Predictions of a model fitted to DFT for possibly hypothetical materials (not simulated directly).

Compound; Space group; Functional; Result
molybdenum containing dissolved yttrium at 900 kelvin; -; ML-r2SCAN; grain-boundary segregation free energy ΔG_seg -1.4 eV
Mn9V4Fe2Ni9; Pmma; ML-PBEsol; compression modulus 231 GPa